However they are worded, all statements below give machine-learned estimates of the named method's results, not calculations or measurements. Some random noise has been added.

When the CuPd(110)-on-delafossite-type PtCoO2(01-12) interface carrying O at a coverage of 0.12 ML (remark: not checked against measurements) is treated with estimated r2SCAN, the interfacial work of separation is 1.2 J/m².
The value we adopt for the estimated r2SCAN separation energy per unit area (after relaxation, impurity kept on the side that minimizes the energy) of the interface between W(110) and TaN-ended Ta2N(10-11) (ε-Fe2N structure) containing H impurities at 2.8e14 cm⁻² (remark: not checked against measurements) is 3.1 J/m2.
If estimated r2SCAN is used for the interface between Cr(110) and sinoite-type Si2N2O(010) containing N at 1/4 monolayer coverage (remark: not checked against measurements), the resulting relaxed separation work (lower of the values for leaving the impurity on the film or on the substrate) is 2.5 J/m².
The estimated r2SCAN value of the work of adhesion (energy per area to part the interface into relaxed surfaces, leaving the impurity where the energy is lower) for La2SiO5(-101) (X1 oxyorthosilicate structure) covered first with Cl at an areal density of 4.1 nm^-2 and then with V(110) (remark: not checked against measurements) is 0.3 J/m².
Using estimated r2SCAN, we find that the film-substrate work of separation (including relaxation, with the impurity remaining on the surface where it is more stable) for the Cr(110)/sinoite-type Si2N2O(110) interface with 0.58 ML of B (remark: not checked against measurements) is about 2.0 J/m2.
Within estimated r2SCAN+rVV10, the relaxed adhesion energy (work per area to split the interface, minimized over which surface keeps the impurity) for the Ag(001)/tungsten carbide-type TaN(10-10) junction incorporating Cr at a coverage of 1.09 ML (remark: this method has passed no lab check, and failed one on pairs that react) comes to 3.3 J/m².
Entry for the NiAl(110)/MgF2(100) (rutile structure) junction incorporating 7.9e14 Ti atoms per square centimetre (remark: this method failed a lab check: a work of adhesion's change between two substrates): estimated r2SCAN+rVV10 interfacial work of separation = about 0.84 J/m2.
Going by estimated r2SCAN, the relaxed separation work (lower of the values for leaving the impurity on the film or on the substrate) for TiN(001)/Al-ended 211 MAX-type Ti2AlC(0001) with 12.4 O atoms per square nanometre between film and substrate (remark: not checked against measurements) should be 0.19 J/m².
